Ba3OTe2 [P4/nmm], at 300 K / ML-r2SCAN+rVV10 / frequency at which the normalised accumulated lattice thermal conductivity reaches 50% 42 cm-1
Zn5Cd5Si6Sn4Te30 [Fm-3, #202], evaluated at temperature T = 300 K / ML-r2SCAN / frequency at which the normalised accumulated lattice thermal conductivity reaches 50% 18 cm-1
RbH2PO2 [Pnma], at 300 K / ML-r2SCAN / frequency at which the normalised accumulated lattice thermal conductivity reaches 50% 36 cm-1
Ba2BeS3 [Pnma, #62], evaluated at temperature T = 300 K / ML-r2SCAN+rVV10 / frequency at which the normalised accumulated lattice thermal conductivity reaches 50% 41 cm-1
Ce3BCaS7 [P63, #173], evaluated at temperature T = 300 K / ML-r2SCAN / frequency at which the normalised accumulated lattice thermal conductivity reaches 50% 37 cm-1
Sr2SeS [R3m], at 300 K / ML-r2SCAN+rVV10 / frequency at which the normalised accumulated lattice thermal conductivity reaches 50% 64 cm-1
SrCd3SnO6 [Pmmm, #47], evaluated at temperature T = 300 K / ML-r2SCAN / frequency at which the normalised accumulated lattice thermal conductivity reaches 50% 51 cm-1
BaMg3TiN4 [Cm, #8], evaluated at temperature T = 300 K / ML-r2SCAN / frequency at which the normalised accumulated lattice thermal conductivity reaches 50% 70 cm-1
Ba8Sr3Ca4As12 [P-1, #2], evaluated at temperature T = 300 K / ML-r2SCAN / frequency at which the normalised accumulated lattice thermal conductivity reaches 50% 30 cm-1
La3As3P3IrO21 [Pc, #7], evaluated at temperature T = 300 K / ML-r2SCAN / frequency at which the normalised accumulated lattice thermal conductivity reaches 50% 42 cm-1
Ag2CdGeSe4 [I-4, #82], evaluated at temperature T = 300 K / ML-r2SCAN / frequency at which the normalised accumulated lattice thermal conductivity reaches 50% 30 cm-1
CaSnSe2 [R-3m, #166], evaluated at temperature T = 300 K / ML-r2SCAN / frequency at which the normalised accumulated lattice thermal conductivity reaches 50% 56 cm-1